{"compound": "Ca2Li5S6Y", "space_group": "#12", "system": "(10-1) facet", "method": "ML-DFT (r2SCAN)", "estimated surface band gap [eV]": 2.8}
{"compound": "Ag4Ca2Sr", "space_group": "#71", "method": "ML-DFT (r2SCAN)", "Fermi-level density of states [per eV per atom]": 0.43}
{"compound": "YMg2P2", "space_group": "P-3m1", "method": "ML-DFT (r2SCAN)", "lowest plasmon frequency [eV]": 6}
{"compound": "Pt4Sc4Y12Zn15", "space_group": "#148", "method": "ML-DFT (r2SCAN)", "700–1350 nm absorption cross section per volume of a sphere in water in the small-particle limit [μm²/μm³]": 5.5}